Estimated by a model fitted to DFT

Q: What does ML-predicted HSE06 give for a nearest-neighbor La_C–Al_Si pair in 4H-SiC (P6₃mc)?
A: The Eb (positive if bound) for neutral defects is 2.38 eV.

Q: What does surrogate HSE06 give for Ga on Al's site next to Ga on N's site in wurtzite AlN (P63mc)?
A: The Eb (positive if bound) for EF at the VBM is 0.56 eV.

Task: estimate the surrogate HSE06 result for S on O's site next to interstitial Fe in HfO2 (Pca21).
Answer: Eb (positive if bound) for neutral defects 0.44 eV

Task: estimate the estimated HSE06 result for Nb on Si's site next to a vacancy of Si in beta-Si3N4 (P63/m).
Answer: Eb (positive if bound) for Nb_Si⁺ + V_Si²⁻ → (Nb_Si–V_Si)⁻ 2.5 eV

Task: estimate the surrogate HSE06 result for a nearest-neighbor Beᵢ–Se_Si pair in diamond cubic Si (Fd3̄m).
Answer: Eb (positive if bound) for Se_Si⁰ + Beᵢ⁰ → (Se_Si–Beᵢ)⁰ 0.87 eV

Task: estimate the ML-HSE06 result for a nearest-neighbor Cuᵢ–Mg_Si pair in alpha-quartz SiO₂.
Answer: Eb (positive if bound) for EF at the CBM -0.39 eV

Q: What does surrogate HSE06 give for Nb on Ti's site next to Ta on Ti's site in anatase TiO2 (I41/amd)?
A: The Eb (positive if bound) for Nb_Ti⁺ + Ta_Ti⁺ → (Nb_Ti–Ta_Ti)²⁺ is -0.11 eV.

Task: estimate the ML-HSE06 result for a nearest-neighbor Zn_Ge–N_Ge pair in diamond-cubic Ge (Fd3̄m).
Answer: Eb (positive if bound) for N_Ge⁺ + Zn_Ge²⁻ → (N_Ge–Zn_Ge)⁻ 1.41 eV

Task: estimate the ML-predicted HSE06 result for a nearest-neighbor Na_Zr–C_Hf pair in monoclinic ordered Hf₀.₅Zr₀.₅O₂ (Pc) (atomically ordered alloy).
Answer: Eb (positive if bound) for EF at midgap 1.03 eV

Q: What does ML-predicted HSE06 give for a nearest-neighbor Geᵢ–O_Ge pair in rutile GeO₂ (P4₂/mnm)?
A: The Eb (positive if bound) for O_Ge²⁻ + Geᵢ²⁺ → (O_Ge–Geᵢ)⁰ is 5.93 eV.

Task: estimate the ML-predicted HSE06 result for a nearest-neighbor Fe_Al–Be_Al pair in sapphire (Al₂O₃).
Answer: Eb (positive if bound) for EF at the CBM -0.73 eV

Task: estimate the surrogate HSE06 result for a nearest-neighbor Re_Zr–In_Zr pair in monoclinic ZrO₂ (P2₁/c).
Answer: Eb (positive if bound) for In_Zr⁻ + Re_Zr²⁺ → (In_Zr–Re_Zr)⁺ 0.54 eV

Task: estimate the estimated HSE06 result for a nearest-neighbor V_Ga–Ca_Ga pair in beta-Ga₂O₃.
Answer: Eb (positive if bound) for Ca_Ga⁻ + V_Ga⁻ → (Ca_Ga–V_Ga)²⁻ 0.02 eV

Q: What does ML-estimated HSE06 give for a nearest-neighbor Fᵢ–S_N pair in wurtzite GaN (P6₃mc)?
A: The Eb (positive if bound) for S_N⁺ + Fᵢ⁻ → (S_N–Fᵢ)⁰ is 0.67 eV.

Q: What does ML-HSE06 give for a nearest-neighbor S_P–As_Ga pair in cubic GaP?
A: The Eb (positive if bound) for As_Ga⁰ + S_P⁺ → (As_Ga–S_P)⁺ is 0.73 eV.

Q: What does ML-estimated HSE06 give for a nearest-neighbor Na_In–B_In pair in cubic In₂O₃?
A: The Eb (positive if bound) for EF at midgap is 0.64 eV.

Task: estimate the surrogate HSE06 result for a nearest-neighbor Zr_B–Si_B pair in cubic BN (F4̄3m).
Answer: Eb (positive if bound) for EF at midgap -0.67 eV

Q: What does ML-estimated HSE06 give for the vanadium interstitial neighboring In-site Si in ZB InP?
A: The Eb (positive if bound) for neutral defects is 0.35 eV.

Q: What does ML-HSE06 give for a nearest-neighbor La_Ga–Fe_Ga pair in CuAu-I ordered In₀.₅Ga₀.₅As (atomically ordered alloy)?
A: The Eb (positive if bound) for EF at the CBM is 0.07 eV.

Task: estimate the ML-predicted HSE06 result for a nearest-neighbor Sc_Si–B_Si pair in hafnon (HfSiO₄).
Answer: Eb (positive if bound) for B_Si⁰ + Sc_Si⁻ → (B_Si–Sc_Si)⁻ 0.52 eV

Q: What does ML-predicted HSE06 give for Sb on Si's site next to interstitial Cu in zinc-blende SiGe (F-43m) (an ordered alloy)?
A: The Eb (positive if bound) for Sb_Si⁺ + Cuᵢ⁻ → (Sb_Si–Cuᵢ)⁰ is 0.53 eV.

Task: estimate the ML-estimated HSE06 result for a nearest-neighbor Hᵢ–Cl_N pair in sinoite (Si₂N₂O).
Answer: Eb (positive if bound) for neutral defects 2.09 eV

Q: What does ML-predicted HSE06 give for a nearest-neighbor V_S–La_Mo pair in molybdenite (MoS₂) (P6₃/mmc)?
A: The Eb (positive if bound) for EF at the VBM is 1.41 eV.